## ZnGdRbSe3 (space group #63)
ML-r2SCAN+rVV10 results
ΔH_f: -1.63 eV atom⁻¹

## MgTa2O6 (space group P42/mnm), Hf on Ta's site
ML-HSE06 results
remark: further charges may be stable
(0/-1) acceptor level above the valence band: 0.36 eV

## V3Ga3P4 (space group Pmn21)
ML-r2SCAN+rVV10 results
estimated E_gap: 0.00 eV

## amorphous Hf81Nb19 oxide
ML-r2SCAN results
remark: a learned potential made the glass
static dielectric constant: 20.1